orthorhombic Ac4AsTe3 (110) (space group Cmmm) | an ML model of the study of adsorption in HSE06 (starting from r2SCAN's structures) | E_ads(H) from HSE06: -0.73 eV
ZrCoNi (space group Imma), (101) surface | ML-RPBE | RPBE ΔE_ads(*C): 1.24 eV
orthorhombic VPt5 (131) (space group Cmmm) | ML-BEEF-vdW, on RPBE's structures | E_ads of OH (BEEF-vdW): -0.62 eV
tetragonal FePt (iron platinum) (space group P4/mmm), (101) facet | ML-RPBE | RPBE ΔE_ads(*N): 0.39 eV
La2BaGeO6 (space group P21/c), (010) surface | ML-RPBE | RPBE ΔE_ads(*N): 1.89 eV
orthorhombic W2NiPt3 (001) (space group Pma2) | ML-RPBE | RPBE ΔE_ads(*H): -0.40 eV
cubic Rh2BeGe (100) (space group Fm-3m) | ML-RPBE | RPBE ΔE_ads(*H): -0.21 eV
CaPtMn (space group Pnma), (101) surface | ML-RPBE | RPBE ΔE_ads(*H): -0.35 eV